Estimates, from a fitted model

The ML-estimated room-temperature thermal conductivity exhibited by Br2Se3 is 0.0068 W/(cm K).

The ML-estimated total thermal conductivity of Ca2MgP2 is 2.58 W/(m K).

The ML-estimated thermal conductivity exhibited by the rubidium silver telluride RbAg9Te5 is 0.210 W/(m K).

Te5H6O3N3F's ML-estimated thermal conductivity κ is 0.54 W/(m K).